Machine-learning estimates, not calculations

compound, space group, case, functional, remark, result
monoclinic HfO2, P21/c, interstitial F next to interstitial Li, estimated HSE, shallow levels aren't counted, (0/2−) defect level above the top of the valence band 5.68 eV
wurtzite AlN, -, nearest-neighbor Liᵢ–Liᵢ pair, surrogate HSE, -, "E_b (E_F = E_v + E_g/2, energy released on pairing) -0.38 eV"
α-quartz O₂Si, -, nearest-neighbor Hf_Si–Ag_Si pair, estimated HSE, shallow levels aren't counted, (2−/3−) defect level below the bottom of the conduction band 3.33 eV
c-Si, -, nearest-neighbor Feᵢ–Clᵢ pair, ML-predicted HSE, -, "E_b ((Clᵢ–Feᵢ)• from Clᵢ• + Feᵢ×, energy released on pairing) 0.61 eV"
theta-Al₂O₃, -, nearest-neighbor Cuᵢ–Crᵢ pair, ML-HSE, -, "E_b ((Crᵢ–Cuᵢ)• from Crᵢ× + Cuᵢ•, energy released on pairing) 0.72 eV"
4H-CSi, -, nearest-neighbor Feᵢ–Mg_C pair, ML-HSE, -, "E_b ((Mg_C–Feᵢ)•• from Mg_C• + Feᵢ•, energy released on pairing) 1.38 eV"
α-BeO, -, vanadium at an interstitial site paired with hydrogen at an interstitial site, ML-predicted HSE, -, "E_b ((Hᵢ–vanadiumᵢ)′′′′ from Hᵢ′ + vanadiumᵢ′′′, energy released on pairing) -0.56 eV"
tetragonal GeO₂, -, nearest-neighbor Sb_Ge–In_Ge pair, estimated HSE, -, "E_b ((In_Ge–Sb_Ge)× from In_Ge′ + Sb_Ge•, energy released on pairing) 0.41 eV"
cuprite (Cu₂O), -, nearest-neighbor Zn_Cu–As_Cu pair, ML-HSE, -, "E_b ((As_Cu–Zn_Cu)• from As_Cu× + Zn_Cu•, energy released on pairing) 0.33 eV"
beta-Ga₂O₃, #12, nearest-neighbor Ti_Ga–Sr_Ga pair, surrogate HSE, -, "E_b ((Sr_Ga–Ti_Ga)× from Sr_Ga′ + Ti_Ga•, energy released on pairing) 0.67 eV"
baddeleyite (O₂Zr), -, vanadium at an interstitial site paired with an aluminum substitutional on zirconium, surrogate HSE, -, "E_b ((Al_Zr–vanadiumᵢ)•• from Al_Zr′ + vanadiumᵢ•••, energy released on pairing) 1.78 eV"
InGaZnO4, P2/m, "Y on In's site next to a vacancy of Zn, an ordered alloy", ML-predicted HSE, -, "E_b (neutral defects, energy released on pairing) 0.11 eV"
rutile O₂Ti, -, nearest-neighbor W_Ti–La_Ti pair, ML-predicted HSE, -, "E_b ((La_Ti–W_Ti)′′ from La_Ti′ + W_Ti′, energy released on pairing) 0.05 eV"
tetragonal rutile O₂Sn, -, nearest-neighbor Mg_Sn–F_O pair, ML-predicted HSE, shallow levels aren't counted, (+/0) defect level above the top of the valence band 0.63 eV
HfO₄Zr, #7, "nearest-neighbor Liᵢ–La_Zr pair, chemically ordered alloy", surrogate HSE, -, "E_b (E_F = E_v + E_g/2, energy released on pairing) 0.25 eV"
MgO, #225, "tellurium interstitial migration, rock-salt, charge state +2", ML-estimated HSE, -, migration barrier 1.54 eV
BN, #216, "palladium interstitial migration, zinc-blende, charge state 0", ML-estimated HSE, -, migration barrier 1.21 eV
CdTe, #216, "titanium interstitial migration, zinc-blende, charge state 0", ML-HSE, -, migration barrier 0.93 eV
cubic diamond (C), -, nearest-neighbor Coᵢ–Au_C pair, estimated HSE, -, "E_b ((Au_C–Coᵢ)• from Au_C× + Coᵢ•, energy released on pairing) 1.93 eV"
molybdenite (MoS₂), #194, nearest-neighbor Ta_Mo–In_Mo pair, surrogate HSE, -, "E_b (p-type limit, E_F = E_v, energy released on pairing) -0.13 eV"
wurtzite ZnO, P63mc, Li on Zn's site next to interstitial Zn, surrogate HSE, -, "E_b (neutral defects, energy released on pairing) 4.71 eV"
zinc-blende AlAs, F-43m, C on As's site next to In on Al's site, ML-estimated HSE, -, "E_b (neutral defects, energy released on pairing) 0.12 eV"
zinc-blende TeZn, -, nearest-neighbor Hf_Zn–Br_Te pair, ML-estimated HSE, -, "E_b ((Br_Te–Hf_Zn)• from Br_Te• + Hf_Zn×, energy released on pairing) 0.5 eV"
HfSiO4, I41/amd, "interstitial H next to interstitial vanadium (V, which isn't a vacancy)", estimated HSE, shallow levels aren't counted, (−/2−) defect level above the top of the valence band 6.35 eV